Estimates for ideal, clean interfaces

According to ML-estimated r2SCAN+rVV10, BaZnF4(110) (Cmc2_1) covered by MoO2(10-1) (P2_1/c) (remark: this method failed a lab check: work of separation) has a work of separation of 0.79 J/m².

According to ML-estimated r2SCAN+rVV10, Ba2NF(0001) (R-3m) covered by Ti3AlC2(0001) (P6_3/mmc) (remark: this method failed a lab check: work of separation) has a work of separation of 1.53 J/m².

At the ML-estimated r2SCAN+rVV10 level, PbBi2S4(001) (Pnma) covered by CaAg(001) (Cmcm) (remark: this method failed a lab check: work of separation) shows a work of separation of 1.98 J/m².

At the ML-estimated r2SCAN+rVV10 level, P63/mcm Sc5Si3(0001) on P63/mmc Be(0001) shows a work of separation of 2.44 J/m².

According to ML-estimated r2SCAN+rVV10, I-4 BAsO4(100) on Fm-3m SnF3(100) has a work of separation of 0.44 J/m².

According to ML-estimated r2SCAN+rVV10, HfB2(0001) (P6/mmm) covered by LaRh2(100) (Fd-3m) has a work of separation of 4.71 J/m².

According to ML-estimated r2SCAN+rVV10, Mo(110) (Im-3m) covered by Nb3Te(111) (Pm-3n) has a work of separation of 4.05 J/m².

At the ML-estimated r2SCAN+rVV10 level, Si3N4(10-10) (P6_3/m) covered by HgIn(10-14) (R-3m) (remark: this method failed a lab check: work of separation) shows a work of separation of 1.7 J/m².

At the ML-estimated r2SCAN+rVV10 level, Im-3m W(110) on P2/c ScTaO4(11-1) (remark: this method failed a lab check: work of separation) shows a work of separation of 1.86 J/m².

At the ML-estimated r2SCAN+rVV10 level, SiB3(010) (Imma) covered by NbRuSb(110) (F-43m) shows a work of separation of 2.64 J/m².

According to ML-estimated r2SCAN+rVV10, Fm-3m GeTe(110) on P-3m1 TiS2(0001) has a work of separation of 0.39 J/m².

At the ML-estimated r2SCAN+rVV10 level, LaYO3(110) (Pnma) covered by OsP2(010) (Pnnm) shows a work of separation of 1.56 J/m².

At the ML-estimated r2SCAN+rVV10 level, Pm-3m NbIr3(100) on Cmcm NiB(111) shows a work of separation of 4.96 J/m².

At the ML-estimated r2SCAN+rVV10 level, Y(0001) on MgWO4(010) (wolframite structure) (remark: this method failed a lab check: a work of adhesion's change between two substrates) shows a work of separation of 2.32 J/m².

At the ML-estimated r2SCAN+rVV10 level, PbClF(001) (P4/nmm) covered by TiGe2(111) (Fddd) (remark: this method failed a lab check: work of separation) shows a work of separation of 0.32 J/m².

According to ML-estimated r2SCAN+rVV10, MoO2(100) (P4_2/mnm) covered by TiAl(110) (P4/mmm) has a work of separation of 2.79 J/m².

At the ML-estimated r2SCAN+rVV10 level, NbN(100) (Fm-3m) covered by Ti4O5(001) (I4/m) shows a work of separation of 2.13 J/m².

According to ML-estimated r2SCAN+rVV10, the Mo5Si3(101)–Pb(001) interface (remark: this method has passed no lab check, and failed one on pairs that react) has a work of separation of 1.92 J/m².

According to ML-estimated r2SCAN+rVV10, Pm-3m ZrRh3(111) on P63/mmc La(0001) has a work of separation of 3.66 J/m².

According to ML-estimated r2SCAN+rVV10, Sr4As2O(101) (I4/mmm) covered by CoPt(001) (P4/mmm) (remark: this method failed a lab check: work of separation) has a work of separation of 1.88 J/m².

At the ML-estimated r2SCAN+rVV10 level, SrMg2Sb2(0001) (P-3m1) covered by GaAs(111)B (F-43m) shows a work of separation of 1.17 J/m².

At the ML-estimated r2SCAN+rVV10 level, the KBr(001)–Mg(0001) interface (remark: this method failed a lab check: a work of adhesion's change between two substrates) shows a work of separation of 0.19 J/m².

At the ML-estimated r2SCAN+rVV10 level, NaBr(100) (Fm-3m) covered by ScAuSn(100) (F-43m) shows a work of separation of 0.41 J/m².

According to ML-estimated r2SCAN+rVV10, the Pt-terminated PtCoO2(0001)–Sr(111) interface (remark: this method has passed no lab check, and failed one on pairs that react) has a work of separation of 3.65 J/m².

At the ML-estimated r2SCAN+rVV10 level, V8N(100) (P4_2/mnm) covered by Y2BiO2(001) (I4/mmm) shows a work of separation of 3.04 J/m².

At the ML-estimated r2SCAN+rVV10 level, CdSe(11-20) (P6_3mc) covered by HfTe3(001) (P2_1/m) (remark: this method failed a lab check: work of separation) shows a work of separation of 0.24 J/m².

At the ML-estimated r2SCAN+rVV10 level, KDyS2(10-14) (R-3m) covered by Tl2O(0001) (R-3m) shows a work of separation of 0.38 J/m².

According to ML-estimated r2SCAN+rVV10, LaRu2(100) (Fd-3m) covered by ZrGe(010) (Pnma) has a work of separation of 3 J/m².

According to ML-estimated r2SCAN+rVV10, SnO2(101) (P4_2/mnm) covered by NaN3(01-12) (R-3m) has a work of separation of 0.74 J/m².

According to ML-estimated r2SCAN+rVV10, GeO2(10-10) (P3_121) covered by MoO2(10-1) (P2_1/c) (remark: this method failed a lab check: work of separation) has a work of separation of 3.1 J/m².

At the ML-estimated r2SCAN+rVV10 level, CdSe(10-10) (P6_3mc) covered by YbSi2(11-20) (P6/mmm) (remark: this method failed a lab check: work of separation) shows a work of separation of 0.89 J/m².

At the ML-estimated r2SCAN+rVV10 level, R-3m BaTiF6(10-10) on Fm-3m MgS(100) shows a work of separation of 0.5 J/m².